{"formula": "GdCu6O8Br", "sg": "Fm-3m", "xc": "ML-DFT (r2SCAN)", "magnetisation [T]": 0.40}
{"formula": "hexagonal Ti3IrZnIn3", "sg": "P-6", "xc": "ML-DFT (r2SCAN)", "magnetisation [T]": 0.01}
{"formula": "trigonal Co8Cu3Ni10W3", "sg": "P321", "xc": "ML-DFT (r2SCAN)", "magnetisation [T]": 0.63}
{"formula": "monoclinic LiCoV4O12", "sg": "C2", "xc": "ML-hybrid DFT (HSE06)", "magnetisation [T]": 0.04}